Properties predicted by machine learning (not first-principles results)

Rb5MnF8 (Cmmm); ML-r2SCAN+U (remark: without LO-TO splitting); highest phonon wavenumber at q = 0 (without LO–TO splitting): 496 cm-1
BaSr7Ge4Mo4O24 (P-1); ML-r2SCAN+U (remark: without LO-TO splitting); highest phonon wavenumber at q = 0 (without LO–TO splitting): 809 cm-1
Cs6Mg4BeZnP6 (P21/m); ML-r2SCAN+rVV10 (remark: without LO-TO splitting); highest phonon wavenumber at q = 0 (without LO–TO splitting): 556 cm-1
LaScSb6O12 (P-31m); ML-r2SCANh (remark: without LO-TO splitting); highest phonon wavenumber at q = 0 (without LO–TO splitting): 774 cm-1
Mg4Pa2O9 (P-3c1); ML-r²SCAN (remark: without LO-TO splitting); highest phonon wavenumber at q = 0 (without LO–TO splitting): 725 cm-1
Y4Te2MoO15 (Cm); ML-r²SCAN (remark: without LO-TO splitting); highest phonon wavenumber at q = 0 (without LO–TO splitting): 858 cm-1
K2TaNbO6 (P-1); ML-r²SCAN (remark: without LO-TO splitting); highest phonon wavenumber at q = 0 (without LO–TO splitting): 904 cm-1
scandium monogermanide (Fm-3m); ML-r2SCAN+rVV10 (remark: without LO-TO splitting); highest phonon wavenumber at q = 0 (without LO–TO splitting): 215 cm-1
InBr2 (Pnna); ML-r2SCAN+rVV10 (remark: without LO-TO splitting); highest phonon wavenumber at q = 0 (without LO–TO splitting): 238 cm-1
Mn2GeO4 (Imma); ML-r2SCAN+U (remark: without LO-TO splitting); highest phonon wavenumber at q = 0 (without LO–TO splitting): 695 cm-1
Ga3Fe6RuW2 (C2/m); ML-r²SCAN (remark: without LO-TO splitting); highest phonon wavenumber at q = 0 (without LO–TO splitting): 285 cm-1
Hg2H3I (P-3m1); ML-r²SCAN (remark: without LO-TO splitting); highest phonon wavenumber at q = 0 (without LO–TO splitting): 2066 cm-1
Sr2SnPdF8 (P-1); ML-r²SCAN (remark: without LO-TO splitting); highest phonon wavenumber at q = 0 (without LO–TO splitting): 503 cm-1
RbBa2SbO5 (Immm); ML-r2SCANh (remark: without LO-TO splitting); highest phonon wavenumber at q = 0 (without LO–TO splitting): 688 cm-1
Sr3Mg3Si6As8P4 (P-1); ML-HSEsol (remark: without LO-TO splitting); highest phonon wavenumber at q = 0 (without LO–TO splitting): 492 cm-1
Ra2AgTaO6 (Fm-3m); ML-r²SCAN (remark: without LO-TO splitting); highest phonon wavenumber at q = 0 (without LO–TO splitting): 734 cm-1
Al3In3Se2S6 (P63/mmc); ML-r2SCAN+rVV10 (remark: without LO-TO splitting); highest phonon wavenumber at q = 0 (without LO–TO splitting): 509 cm-1
Ba3Zn3(TeO6)(PO4)2 (P321); ML-r2SCAN+rVV10 (remark: without LO-TO splitting); highest phonon wavenumber at q = 0 (without LO–TO splitting): 1054 cm-1
GaGeSiP (Pmm2); ML-r2SCAN+rVV10 (remark: without LO-TO splitting); highest phonon wavenumber at q = 0 (without LO–TO splitting): 457 cm-1
PbHf2O6 (P42/mnm); ML-r²SCAN (remark: without LO-TO splitting); highest phonon wavenumber at q = 0 (without LO–TO splitting): 747 cm-1
KRb2BSe3 (Cc); ML-r2SCAN+rVV10 (remark: without LO-TO splitting); highest phonon wavenumber at q = 0 (without LO–TO splitting): 736 cm-1
sodium disilicate (P2/c); ML-r²SCAN (remark: without LO-TO splitting); highest phonon wavenumber at q = 0 (without LO–TO splitting): 1164 cm-1
Ba2Ag2ZnO2S2 (I4/mmm); ML-r²SCAN (remark: without LO-TO splitting); highest phonon wavenumber at q = 0 (without LO–TO splitting): 446 cm-1
CaN2As2O7 (R32); ML-r²SCAN (remark: without LO-TO splitting); highest phonon wavenumber at q = 0 (without LO–TO splitting): 1400 cm-1
magnesium antimonide (P31m); ML-r2SCAN+rVV10 (remark: without LO-TO splitting); highest phonon wavenumber at q = 0 (without LO–TO splitting): 267 cm-1
lithium perchlorate (F-43m); ML-HSE06 (remark: without LO-TO splitting); highest phonon wavenumber at q = 0 (without LO–TO splitting): 1142 cm-1
Rb6CaO4 (P63mc); ML-r2SCAN+U (remark: without LO-TO splitting); highest phonon wavenumber at q = 0 (without LO–TO splitting): 413 cm-1
In2SiS (I-42d); ML-r2SCAN+rVV10 (remark: without LO-TO splitting); highest phonon wavenumber at q = 0 (without LO–TO splitting): 366 cm-1
Cr2O3(PO4) (P1); ML-r2SCAN+U (remark: without LO-TO splitting); highest phonon wavenumber at q = 0 (without LO–TO splitting): 1136 cm-1
Li2Sc2Bi2As (Cmcm); ML-r²SCAN (remark: without LO-TO splitting); highest phonon wavenumber at q = 0 (without LO–TO splitting): 387 cm-1
Sn3Bi2Te6 (P3112); ML-r2SCAN+rVV10 (remark: without LO-TO splitting); highest phonon wavenumber at q = 0 (without LO–TO splitting): 137 cm-1
Mn5Zn15Co8Te24S8 (P2); ML-r2SCAN+rVV10 (remark: without LO-TO splitting); highest phonon wavenumber at q = 0 (without LO–TO splitting): 327 cm-1